crystal & functional & remark & formation energy per atom (E$_{form}$) [eV per atom] \\
\hline
amorphous B$_{0.75}$Si$_{0.25}$O$_{x}$ & ML-r²SCAN+rVV10 & a learned potential made the glass & -2.64 \\
amorphous Sn50In27Al23 oxide & ML-r²SCAN+rVV10 & a learned potential made the glass & -2.06 \\